# Neural-network predictions for materials that may not exist

Calculations on cubic VCoFeGa in F-43m with ML-r²SCAN yield a mean-field critical temperature of 986 K. Calculations on orthorhombic LaZr3Ga4 in Pmma with ML-r²SCAN yield a reflectance at 633 nm of 53.2 %.